## MgHf5O6 (C2/m), (20-1) surface
ML-r²SCAN results
E$_{surf}$: 1.42 J/m^2